# Neural-network predictions for known or invented materials (not simulated directly)

Formula	Space group	Method	Vibrational free energy (200 K) [meV/atom]
ZrOS	P213	ML-DFT (r2SCAN)	45.1
TiRuSn	Pnma	ML-DFT (r2SCAN)	7.2
Bi2O2(SO4)	Pnma	ML-DFT (r2SCAN)	56.7
trigonal CrMoPS3	P3m1, #156	ML-r2SCAN+rVV10	42.7
monoclinic BaGeSe4Si	P21/m, #11	ML-r2SCAN+rVV10	-2.8
orthorhombic Cu2Ge5In3La3Sm	Pnma, #62	ML-DFT (r2SCAN)	-8.6
GaZn2	P63/mmc	ML-DFT (r2SCAN)	-11.3
tetragonal FINi	P4/nmm, #129	ML-r2SCAN+rVV10	8.9
Zn2P2S6	R-3	ML-r2SCAN+rVV10	29.1
Dy2MnTe3O11	Ia-3	ML-DFT (r2SCAN)	48.8
monoclinic Cu3Fe3Hf6Mg	C2/m, #12	ML-DFT (r2SCAN)	1.2
orthorhombic BBa2InSe5	Cmc21, #36	ML-r2SCAN+rVV10	-2.2
monoclinic EuK3O8V2	P21/m, #11	ML-DFT (r2SCAN)	43.3
trigonal BaIrPt6Ru	P312, #149	ML-DFT (r2SCAN)	-11.2
monoclinic AlO5RhZr	P21/c, #14	ML-DFT (r2SCAN)	70.3
monoclinic O9Ta3Y	C2/m, #12	ML-DFT (r2SCAN)	58.4
triclinic Ag2Bi3La3Li4Se12	P-1, #2	ML-DFT (r2SCAN)	-10.5
trigonal In16Mg8ScTi7	P-3m1, #164	ML-DFT (r2SCAN)	1.5
monoclinic H25Li12Os3Zn	P2, #3	ML-DFT (r2SCAN)	140.7
tetragonal Ag2F6Os	P42/mnm, #136	ML-DFT (r2SCAN)	18.0
Ca10FeRu4O20	I4/m	ML-r2SCAN+U	49.2
monoclinic As14Bi2In6Ra3Sr12	C2/m, #12	ML-r2SCAN+rVV10	-16.0
Sr4TeAs2SeN2	Cmc21	ML-r2SCAN+rVV10	7.4
monoclinic CuDy3NiS6Sb10Se15	C2/m, #12	ML-r2SCAN+rVV10	-6.7
trigonal CoSc6Si11Y	P3m1, #156	ML-DFT (r2SCAN)	33.0
triclinic Ga7S10	P1, #1	ML-r2SCAN+rVV10	23.9
tetragonal CuIn2LiS4	I-4, #82	ML-r2SCAN+rVV10	18.4
cubic F6ScY	Fm-3m, #225	ML-DFT (r2SCAN)	27.8
BaCaNiWO6	F-43m	ML-r2SCAN+U	44.8
monoclinic Ba2BrFO	Cm, #8	ML-r2SCAN+rVV10	0.4
hexagonal tungsten mononitride	P-6m2, #187	ML-DFT (r2SCAN)	44.3
K5Pr3Hf2Cu2Se12	P-1	ML-r2SCAN+rVV10	-8.8